Machine-learning estimates, not calculations

According to surrogate DFT-r2SCAN, migration of the Sn interstitial in silicon carbide [F-43m] (3C, net charge 0) has a migration barrier of 2.27 eV.
At the ML-estimated DFT-HSE06 level, a pair made of Sc substituting for Hf and N substituting for O in hafnia [Pca21] shows a binding energy (positive if they attract) (N_O(+4) + Sc_Hf(-1) → N_O–Sc_Hf(+3)) of 1.38 eV.
At the ML-estimated DFT-HSE06 level, a pair made of interstitial Fe and B substituting for Al in sapphire (aluminum oxide) (remark: shallow levels aren't counted) shows a transition level above valence band (+3/+2) of 1.6 eV.
At the surrogate DFT-HSE06 level, a pair made of interstitial Fe and Ca substituting for Ga in hexagonal gallium(III) nitride (remark: shallow levels aren't counted) shows a transition level above valence band (0/-1) of 3.16 eV.